Properties predicted by machine learning for possibly hypothetical materials (not simulated directly):

La2ZnO4 [I4/mmm], O migration by the vacancy mechanism, charge: -2, path: the easiest by ML-r²SCAN on a learned potential's paths → Em 0.56 eV
Cu4Ni15AsP2Pd2 [R3m] by ML-r²SCAN → bulk modulus 200 GPa
LaSc2Bi2Te [P3m1] by ML-r²SCAN+rVV10 → shear modulus G 35.8 GPa
PrGa3Cu2HgO10 [P2_1/c] by ML-r²SCAN → high-frequency dielectric constant 6.54